Within an ML model of a dielectric-dependent hybrid + spin-orbit coupling, the Ba0.5Ca0.5Zr0.75Sn0.25O3–LaInO3 heterointerface on BaSnO3(001) (remark: this method failed a lab check) is found to have a valence band offset ΔEv (positive if lower in the second layer) of -0.6 eV.
the β-(Al0.75Ga0.25)2O3–β-Al1.25In0.5Ga0.25O3 heterointerface on β-Al1.25Ga0.75O3(−201) was studied in an ML model of a dielectric-dependent hybrid + spin-orbit coupling (remark: this method failed a lab check), where its valence band offset ΔEv (positive if lower in the second layer) equals -0.6 eV.